Crystal & Space group & Case & Theory & Remark & Result \\
\hline
β-AlGaO3/β-Al0.25In0.5Ga1.25O3 on β-Al1.5In0.5O3(001) & - & - & an ML model of a dielectric-dependent hybrid + SOC & this method failed a lab check & conduction band step from β-AlGaO3 to β-Al0.25In0.5Ga1.25O3 -1.08 eV \\
a-Hf18Al15.8Si2.2O64 & - & - & ML-r²SCAN with HSE06's shift & a learned potential made the glass; this method failed a lab check & predicted optical gap E_opt from Tauc extrapolation 5.77 eV \\
I4/mcm Ba3SiO5(112) on P-3m1 Cs2PtC2(11-20) & - & - & ML-r²SCAN+rVV10 with HSE06 band edges & - & valence band step from Cs2PtC2 to Ba3SiO5 -1.29 eV \\
Ba2SrCa2As4 & P2_1/c & Sc in an interstitial position (Sc_i), at the defect's most favorable μ limit & ML-r²SCAN+rVV10 with HSE06 band edges & further charges may be stable & E_form (E_F at midgap) 2.01 eV \\
a-SiO2/a-HfO2 (oxide layer: 50% V + 50% W) & - & - & ML-r²SCAN & a learned potential made the glass; this method failed a lab check; the HfO2 is largely crystalline & Vth change -0.216 V \\
Ba2CaPt & Pnna & - & ML-r²SCAN & - & B_0 16.8 GPa \\
monolayer PtS2 on Ru(10-10) & - & - & ML-r²SCAN+rVV10 & - & ideal work of separation (unrelaxed) 3.37 J/m² \\
Er2HfSn12Pd3 (11-20) & P-6m2 & - & ML-r²SCAN & - & energy of oxygen adsorption with the regularized-restored SCAN (r²SCAN) functional -1.40 eV \\